Properties predicted by machine learning for known or invented materials (not calculations):

[ML-r2SCAN+rVV10 with HSE06 band edges] YMg(110) on a PbSe(110) substrate (remark: this method failed a lab check): E_c − E_F at the interface = -0.25 eV
[ML-DFT (r2SCAN)] amorphous Al₂O₃ with a crystalline ZrC overlayer (remark: a learned potential made the glass): work of adhesion W_ad for rigid separation = 1.63 J m-2
[ML-r2SCAN+rVV10] Zr2GeO6 [C2/c], (001) surface: valence band maximum below the vacuum level = 7.49 eV
[ML-HSE06 with spin–orbit coupling] Zn₀.₂₅Cd₀.₇₅Se/In₀.₅₆₂₅Ga₀.₄₃₇₅As heterojunction on Zn₀.₂₅Cd₀.₇₅Se(001) (remark: this method failed a lab check): conduction-band edge of In₀.₅₆₂₅Ga₀.₄₃₇₅As above that of Zn₀.₂₅Cd₀.₇₅Se = -0.21 eV
[ML-r2SCAN+rVV10] orthorhombic VCd₂CuHg₂Se₁₀ [#44], (112) facet: specific surface energy = 0.38 J m-2
[ML-r2SCAN with HSE06 band edges] hexagonal YAlCO [#186], Y antisite on the Al site (Y_Al), under the most favorable growth conditions for the defect (remark: further charges may be stable): E_form (E_F at midgap) = 1.71 eV
[ML-DFT (r2SCAN)] Rh (metallic rhodium), dilute Si impurity: impurity solution energy relative to its pure element = -1.57 eV
[ML-DFT (r2SCAN)] monoclinic TiRh₄Al [#12]: bare plasma frequency ω_pl = 3.89 eV
[ML-DFT (r2SCAN)] CaMg8Hg3Se12 [P1], (10-1) surface: specific surface energy = 0.43 J m-2
[ML-DFT (r2SCAN)] tetragonal MnHf₃N₃ [#129]: modulus of elasticity in shear = 157 GPa
[ML-DFT (r2SCAN)] Mo₂B deposited on 3C-SiC(110): energy per unit interface area = 2.69 J m-2
[ML-DFT (r2SCAN)] hexagonal PbBe₃Ga₂O₇ [#186], neutral O vacancy (V_O), in the oxygen-rich limit: E_form = 5.25 eV